Rough figures, taken from calculations and perturbed at random

## monoclinic ZrO2, V_O-V_O pair
approximate HSE06 results
complex binding energy, v_O(0) + v_O(0) → v_O–v_O(0): 0.26 eV

## Hf0.5Zr0.5O2 in hafnia's polar orthorhombic form, with Hf and Zr in alternate (001) planes, substitutional La on the Hf site and a single N atom replacing O on neighbouring sites
approximate HSE06 results
neutral-state association energy: 1.35 eV

## HfO2 (space group Pca21), Zr_Hf-Zr_Hf complex
approximate HSE06 results
binding energy (positive if they attract) (Fermi level at the conduction band's bottom): -0.21 eV

## wurtzite GaN, Li_Ga-Si_Ga complex
approximate HSE06 results
binding energy of the complex formed via Li_Ga(0) + Si_Ga(+1) → Li_Ga–Si_Ga(+1): 0.53 eV

## c-Si, interstitial Si and the In-on-Si substitution side by side
approximate HSE06 results
remark: at or just beyond a band edge in HSE06
thermodynamic charge transition level (0/-1) from the valence band: 1.03 eV

## bixbyite In2O3, Mo on In's site next to Zr on In's site
approximate HSE06 results
binding energy for all-neutral constituents: -0.39 eV

## Ga2O3 (space group C2/m), F migration by the vacancy mechanism, β-phase, on O's site, paired with a vacancy of O, charge +3
approximate HSE06 results
remark: The guest and the vacancy have formal charges of one sign, so they may repel, and be kept together only by the definition
rate-limiting migration barrier (along [0 1 0]): 1.26 eV

## AlN, 0 state of O_i, wurtzite
approximate HSE06 results
diffusion barrier (in all three dimensions): 2.42 eV

## diamond-cubic Ge, first-neighbour pair formed by the Ga_Ge substitutional defect and the Sn-on-Ge substitution
approximate HSE06 results
pair binding energy (Ga_Ge(-1) + Sn_Ge(0) → Ga_Ge–Sn_Ge(-1)): -0.24 eV

## zinc-blende SiGe, carbon atom occupying a silicon site paired with tin in place of one germanium atom, an ordered alloy
approximate HSE06 results
remark: C_Si–Sn_Ge(0) can rearrange into a lower defect; C_Si(0) can rearrange into a lower defect; Sn_Ge(0) can rearrange into a lower defect
neutral binding energy: 0.63 eV

## rutile SnO2, vacancy on the oxygen site beside zinc in place of one tin atom
approximate HSE06 results
transition level below conduction band (+2/+1): 2.82 eV

## rhombohedral LaAlO3 (space group R-3c), N on O's site
approximate HSE06 results
position of the 0/-1 level above the VBM: 2.22 eV

## α-quartz SiO2, complex of C on the Si site and a Cu atom at an interstitial site
approximate HSE06 results
remark: the host may rearrange around C_Si–Cu_i(-1); C_Si–Cu_i can rearrange into a lower defect; the host may rearrange around Cu_i(-1)
binding energy associated with C_Si(0) + Cu_i(-1) → C_Si–Cu_i(-1): 2.06 eV

## GeO2 (space group P42/mnm), Sc on the Ge site paired with a Ge vacancy in charge state -5, rutile
approximate r2SCAN results
remark: The guest and the vacancy have formal charges of one sign, so they may repel, and be kept together only by the definition
migration enthalpy (along [0 0 1]): 2.74 eV

## anatase TiO2, La substituting Ti and migrating via a Ti vacancy [-5]
approximate HSE06 results
migration barrier (along [1 0 0]): 2.3 eV

## 4H-SiC, Ge_Si-S_C complex
approximate HSE06 results
energy lowering upon pairing, Ge_Si(0) + S_C(0) → Ge_Si–S_C(0): 0.05 eV

## 2H-WSe2, O_Se-P_Se complex
approximate HSE06 results
binding energy (positive if they attract) (Fermi level at mid-gap): -0.14 eV

## α-Al2O3, Zr-on-Al substitution paired with Zn occupying one Al site at nearest-neighbour distance
approximate HSE06 results
binding energy when E_F lies at mid-gap: 0.66 eV

## β-Si3N4, 1NN complex of a single C atom replacing N with the C-on-Si substitution
approximate HSE06 results
energy lowering upon pairing, C_N(-1) + C_Si(0) → C_N–C_Si(-1): 0.85 eV

## bulk hexagonal BN, Mg on B's site next to a vacancy of N
approximate HSE06 results
transition level above valence band (0/-1): 4.08 eV

## 2H-MoS2 (space group P63/mmc), Cl_S-P_S complex
approximate HSE06 results
binding energy for E_F pinned at the valence band's top: 0.21 eV

## zinc-blende InP (space group F-43m), first-neighbour pair formed by a single S atom replacing P and H at an interstitial site
approximate HSE06 results
binding energy associated with S_P(+1) + H_i(+1) → S_P–H_i(+2): -0.64 eV

## C, Fe in interstitial configuration in charge state +1, diamond-cubic, unpaired electrons: 1
approximate HSE06 results
migration barrier (in all three dimensions): 1.34 eV

## 3C-GaP, N on P's site next to a vacancy of Ga
approximate HSE06 results
remark: N_P–v_Ga can rearrange into a lower defect; v_Ga can rearrange into a lower defect
binding energy for E_F pinned at mid-gap: 0.57 eV